Neural-network predictions for real and hypothetical materials (not simulated directly).

formula, method, remark, ΔE_v (first layer relative to the second layer) [eV]
"CdS0.375Se0.5625Te0.0625/CdSSe (Se fraction 0.9375) heterojunction, coherently strained to (001)-oriented ZnTe", ML-HSE06 with spin–orbit coupling, this method failed a lab check, 0.01
"MgS/GaAsP (P fraction 0.6875) heterojunction, coherently strained to (001)-oriented GaAs", ML-HSE06 with spin–orbit coupling, this method failed a lab check, -2.26
InAs/In0.375Al0.625Sb on GaSb(001), ML-HSE06 with spin–orbit coupling, this method failed a lab check, -0.48
"InGaAs (In fraction 0.5)/AlAsSb (Sb fraction 0.875) heterojunction, coherently strained to (001)-oriented InAs", ML-HSE06 with spin–orbit coupling, this method failed a lab check, 0.03